Approximate values: calculated results with some random noise added.

At the approximate r2SCAN meta-GGA level, the highest solute-jump saddle-point energy Esp for migration of the Ru(Ti)–V(Ti) pair in C54 titanium disilicide (Fddd, #70) is 4.20 eV.
In the case of migration of the Ga(B)–V(B) pair in zinc blende boron arsenide (F-43m, #216, charge state -3) (remark: The r2SCAN search in 216 sites also met a path whose top is at only about 3.4 eV), the highest solute-jump saddle-point energy Esp from approximate HSE06 hybrid DFT is 1.65 eV.
The approximate r2SCAN meta-GGA value of the highest solute-jump saddle-point energy Esp for migration of the Ga(Ni)–V(Ni) pair in orthorhombic nickel monosilicide (Pnma, #62) is 1.24 eV.
Turning to migration of the C(O)–V(O) pair in monoclinic hafnia (P2_1/c, #14, charge state 0), the approximate r2SCAN meta-GGA highest solute-jump saddle-point energy Esp amounts to 2.71 eV.
Density functional theory with approximate r2SCAN meta-GGA puts the highest solute-jump saddle-point energy Esp for migration of the C(O)–V(O) pair in hexagonal lanthana (P-3m1, #164, charge state 0) at 0.8 eV.
For the highest solute-jump saddle-point energy Esp of migration of the Nb(Cu)–V(Cu) pair in fcc copper (Fm-3m, #225), approximate r2SCAN meta-GGA yields about 0.48 eV.
Within approximate r2SCAN meta-GGA, the highest solute-jump saddle-point energy Esp for Cr migration by the vacancy mechanism in TaN (P-6m2, WC-type, on Ta's site, paired with a vacancy of Ta) comes to about 1.76 eV.
Based on approximate r2SCAN meta-GGA, the highest solute-jump saddle-point energy Esp for migration of the Fe(Ga)–V(Ga) pair in zinc blende gallium(III) arsenide (F-43m, #216, charge state -3, unpaired electrons: 5) is estimated at about 0.82 eV.
[approximate r2SCAN meta-GGA] The highest solute-jump saddle-point energy Esp for migration of the Si(Nb)–V(Nb) pair in bcc niobium metal (Im-3m, #229) is 1.20 eV.
At the approximate r2SCAN meta-GGA level, the highest solute-jump saddle-point energy Esp for migration of the Pd(Ta)–V(Ta) pair in bcc tantalum metal (Im-3m, #229) is 1.85 eV.
We consider migration of the N(O)–V(O) pair in zircon-type ZrSiO4 (I4_1/amd, #141, charge state -1) (remark: At the highest saddle the closed shell isn't the lowest electronic state), for which the approximate HSE06 hybrid DFT highest solute-jump saddle-point energy Esp is 3.99 eV.
System: migration of the Cu(Zr)–V(Zr) pair in rock salt zirconium mononitride (Fm-3m, #225); functional: approximate r2SCAN meta-GGA; highest solute-jump saddle-point energy Esp: 3.37 eV.
With the approximate r2SCAN meta-GGA functional, the highest solute-jump saddle-point energy Esp for Sc migration by the vacancy mechanism in ZnO (P63mc, wurtzite, on Zn's site, paired with a vacancy of Zn, charge -1) works out to about 0.5 eV.
According to approximate r2SCAN meta-GGA, the highest solute-jump saddle-point energy Esp for Hf migration by the vacancy mechanism in Ga2O3 (C2/m, β-phase, on Ga's site, paired with a vacancy of Ga, charge -2) (remark: r2SCAN's barrier changed by -0.35 eV from the smaller supercell to the larger, so it may not be converged in the cell's size) equals 2.3 eV.
